ML estimates (not first-principles results):

Y3BiO7 (P-1)
functional: ML-DFT-HSE06
electronic permittivity: 4.14

O3ScTm (No. 5)
functional: ML-DFT-r2SCAN
electronic permittivity by r2SCAN: 4.03

Au3Hf2NaO6 (No. 166)
functional: ML-DFT-HSE06
electronic permittivity: 5.15

BaCaMgO6W (No. 216)
functional: ML-DFT-r2SCAN
electronic permittivity: 4.18